These calculated values have been blurred a little, so none is exact.

Density functional theory with approximate HSE06 puts the binding energy (positive if they attract) (between neutral defects) for a pair made of a substitutional Li impurity at the Al site and a substitutional Li impurity at the Al site (LiAl–LiAl) in aluminum nitride (remark: the host may rearrange around Li_Al–Li_Al(0); Li_Al–Li_Al can rearrange into a lower defect) at about 0.74 eV.
Next is a pair made of a substitutional Ba impurity at the Hf site and a substitutional Ti impurity at the Hf site (BaHf–TiHf) in monoclinic hafnia (P21/c) (remark: the host may rearrange around Ba_Hf–Ti_Hf(0); the host may rearrange around Ba_Hf(0)), where approximate HSE06 puts the binding energy (positive if they attract) (between neutral defects) at about 0.83 eV.
Approximate HSE06 puts the binding energy (positive if they attract) (between neutral defects) for a pair made of a substitutional Hf impurity at the Zr site and a substitutional Hf impurity at the Zr site (HfZr–HfZr) in monoclinic zirconium dioxide (P21/c) at -0.27 eV.
In this work, the binding energy (positive if they attract) (between neutral defects) for a vacancy of Si next to interstitial O in β-Si3N4 (P63/m) (remark: v_Si–O_i(0) can rearrange into a lower defect; v_Si–O_i can rearrange into a lower defect; v_Si can rearrange into a lower defect) at the approximate HSE06 level is 2.43 eV.
System: a pair made of a substitutional N impurity at the O site and a substitutional Y impurity at the Al site (NO–YAl) in corundum (aluminum oxide); functional: approximate HSE06; binding energy (positive if they attract) (between neutral defects): about 0.4 eV.
For the binding energy (positive if they attract) (between neutral defects) for a pair made of a C antisite on the Si site and a substitutional vanadium impurity at the Si site in 4H-silicon carbide, the approximate HSE06 value is -0.02 eV.
When B on Si's site next to S on C's site in 4H-SiC (P63mc) is treated with approximate HSE06, the binding energy (positive if they attract) (between neutral defects) is about 4.13 eV.
For the binding energy (positive if they attract) (between neutral defects) of Cd on In's site next to interstitial H in zinc-blende InP (F-43m), approximate HSE06 yields 1.76 eV.
Based on approximate HSE06, the binding energy (positive if they attract) (between neutral defects) for Sc on Ga's site next to Si on Ga's site in wurtzite GaN (P63mc) is estimated at about 0.03 eV.
